Estimates from a network trained on simulations for materials that may not exist (not simulated directly).

InNd2KS4 [Cmcm, no. 63] (temp. 300 K) was studied in ML-r2SCAN meta-GGA, where its tunnelling percent of conductivity equals 11.5.
CdIn2Te4 [I-4] (at 300 K) was studied in ML-r²SCAN+rVV10, where its tunnelling percent of conductivity equals 1.9.
Within ML-r2SCAN meta-GGA, Ag2ZnIn2S5 [Cm] (at 300 K) is found to have a tunnelling percent of conductivity of 8.8.
Within ML-r²SCAN+rVV10, Rb2Se [Fm-3m] (at 300 K) is found to have a tunnelling percent of conductivity of 3.2.
Within ML-r2SCAN meta-GGA, AlGeSbO6 [P-1, no. 2] (temp. 300 K) is found to have a tunnelling percent of conductivity of 1.8.
Sr3Ta6Si4O26 [P-62m] (at 300 K) was studied in ML-r2SCAN meta-GGA, where its tunnelling percent of conductivity equals 45.7.
Zn2Ba3O4Br2 [I4/mmm, no. 139] (temp. 300 K) was studied in ML-r²SCAN+rVV10, where its tunnelling percent of conductivity equals 11.0.
Re2Sr9O15 [Fdd2, no. 43] (temp. 300 K) was studied in ML-r2SCAN meta-GGA, where its tunnelling percent of conductivity equals 32.6.